ML-r2SCAN with HSE06 band edges predicts that Al on Hf's site in Hf3O3N2 (Cm) (remark: further charges may be stable) has an acceptor level (0/-) above Ev of 0.47 eV.

ML-hybrid DFT (HSE06) predicts that a Cd antisite on the Se site in Cd2SeO5 (C2/c) (remark: further charges may be stable) has an acceptor level (0/-) above Ev of 1.10 eV.

ML-r2SCAN+rVV10 gives HfBr3 (2L) (remark: this method failed a lab check) a separation work of 0.211 J m-2.

ML-r2SCAN+rVV10 with HSE06 band edges predicts that P21/c hafnium oxide (10-1) on P42/nmc hafnium oxide (101), lattice match 2 has a valence band offset (film relative to the substrate) of 0.42 eV.

ML-DFT (r2SCAN) predicts that a neutral N vacancy defect in Sc7NbN8 (Fm-3m) (N-rich conditions) has an energy of formation of 3.97 eV.

ML-r2SCAN+U predicts that Zn2CoPdPb2F12(101) surface (P-1) (from the bulk band edges) has a VBM depth below vacuum of 6.61 eV.

ML-DFT (r2SCAN) predicts that Pt2AlSi2 (P-3m1) has a formation enthalpy of -0.68 eV/atom.

ML-DFT (r2SCAN) predicts that Zr2Ta16AuS8 (P-1) has a bare plasma frequency ωpl of 1.89 eV.

ML-r2SCAN and HSE06 gives Y2Ti3O9 (Pmc21) an electronic contribution to the dielectric constant of 5.02.

ML-r2SCAN+rVV10 gives Fm-3m Co2FeAl(100)/I-42d silver gallium sulfide (110) (remark: this method failed a lab check) an interface separation energy of 2.31 J m-2.

ML-r2SCAN+rVV10 gives the hafnium ditelluride/ML germanium selenide contact a Wad (unrelaxed) of 0.31 J m-2.

ML-DFT (r2SCAN) predicts that a-SiO2/(Sr,Sc)Ox/a-HfO2 (Sr:Sc = 75:25 in the interlayer) (remark: a learned potential made the glass; this method failed a lab check; the HfO2 is largely crystalline) has a threshold voltage shift ΔVth of -0.958 V.

ML-r2SCAN+rVV10 gives CuPd(110)/dinickel silicide (100) (remark: this method failed a lab check) a work of interfacial separation per unit area of 3.48 J m-2.

ML-hybrid DFT (HSE06) gives a-Si31.1Y2.9Ta1.8O50.7N13.5 (remark: a learned potential made the glass) a predicted band gap including tail states of 4.27 eV.

ML-DFT (r2SCAN) predicts that a-SiO2/(Y,In)Ox/a-HfO2 (Y:In = 75:25 in the interlayer) (remark: a learned potential made the glass; this method failed a lab check; the HfO2 is largely crystalline) has a threshold voltage shift ΔVth of -0.330 V.

ML-r2SCAN+U predicts that MnBeAlCrSnF11 (C2/c) has a formation enthalpy of -3.12 eV/atom.

ML-DFT (r2SCAN) gives KIn2F7 (Immm) an average electron effective mass of 0.54 m0.

ML-DFT (r2SCAN) gives a neutral Ca vacancy defect in CaMg2Zn3 (P6/mmm) (Ca-rich conditions) an energy of formation of 2.32 eV.

ML-DFT (r2SCAN) gives Zn3Ag (Pnma) a formation enthalpy of 0.03 eV/atom.

ML-DFT (r2SCAN) gives ZrCo3B2 (P1) a predicted band gap of 0.00 eV.

ML-HSE06 + spin-orbit coupling predicts that the AlGaAs (Al fraction 0.8125)/AlGaAs (Al fraction 0.25) heterojunction, pseudomorphic on InP(110) (remark: this method failed a lab check) has a conduction band offset (Al0.25Ga0.75As relative to Al0.8125Ga0.1875As) of -0.47 eV.

ML-DFT (r2SCAN) predicts that Mg3CdO4 (Cm) has a predicted band gap of 2.34 eV.

ML-hybrid DFT (HSE06) predicts that CuGeO (Immm) has a predicted band gap of 0.00 eV.

ML-HSE06 + spin-orbit coupling gives ZnTe/InAs0.25P0.5Sb0.25 on InP(110) (remark: this method failed a lab check) a conduction band offset (InAs0.25P0.5Sb0.25 relative to ZnTe) of -1.17 eV.